Source of all values: a machine-learned model estimating the named method's output, not calculations or measurements. Some random noise has been added.

Property: work of separation (relaxed separated slabs minus the joined interface, per unit area, with the impurity on its preferred side); system: the Ru(0001)-on-La2SiO5(-101) (X1 oxyorthosilicate structure) interface carrying 2/3 ML of P (remark: not checked against measurements); ML-predicted r2SCAN value: 0.4 J/m².
The entry for a layer of Rh(001) on a substrate of ZnAl2O4(001) (spinel structure) with 3.1 P atoms per square nanometre sandwiched between them (remark: this method failed a lab check: a work of adhesion's change between two substrates) records the ML-predicted r2SCAN+rVV10 work of separation as about 1.3 J/m2.
Applied to the Ru(0001)/CdF2(111) (fluorite structure) stack with S at 2.3 atoms per nm² between the layers (remark: not checked against measurements), ML-predicted r2SCAN gives the impurity-modified work of separation as 0.4 J/m².
ML-predicted r2SCAN+rVV10 puts the impurity-modified work of separation for the Rh(111)/Hf-ended orthorhombic perovskite-type SrHfO3(101) boundary decorated with 4.5e14 H atoms per square centimetre (remark: this method failed a lab check: a work of adhesion's change between two substrates) at about 1.53 J/m².
ML-predicted r2SCAN+rVV10 relaxed work of separation (cost per unit area of detaching the film, with the impurity on the more favourable face) for the interface between Ir(111) and rock salt-type TaN(001) containing an amount of C equivalent to 1/4 ML (remark: this method has passed no lab check, and failed one on pairs that react): 3.8 J/m2.
We report the ML-predicted r2SCAN film-substrate work of separation (including relaxation, with the impurity remaining on the surface where it is more stable) for the Al3Sc(111)/TaSi2(0001) (C40 structure) boundary decorated with 2.5 atoms of C per square nanometre (remark: not checked against measurements) as about 2.8 J/m².
Evaluating the separation energy per unit area (after relaxation, impurity kept on the side that minimizes the energy) for the Pd(111)/HfO2(111) (baddeleyite structure) stack with S at a dose of 3.1e14 cm^-2 between the layers (remark: not checked against measurements) with ML-predicted r2SCAN gives 0.3 J/m².
Modelling Nb(110) bonded to C49-type HfSi2(111) with Zr impurities at 6.1e14 cm⁻² in between (remark: this method has passed no lab check, and failed one on pairs that react) with ML-predicted r2SCAN+rVV10, one finds that the relaxed separation work (lower of the values for leaving the impurity on the film or on the substrate) is 3.5 J/m2.
In the case of HfSiO4(101) (zircon structure) covered first with 12.9 atoms of Cl per square nanometre and then with Cu(001) (remark: this method failed a lab check: a work of adhesion's change between two substrates), the work of separation from ML-predicted r2SCAN+rVV10 is 0.4 J/m².
We report the ML-predicted r2SCAN work of separation (relaxed, with the impurity staying on whichever surface gives the lower energy) for Pb(111) bonded to ruthenium diboride-type RuB2(110) with an amount of S equivalent to 0.60 ML in between (remark: not checked against measurements) as about 0.2 J/m².
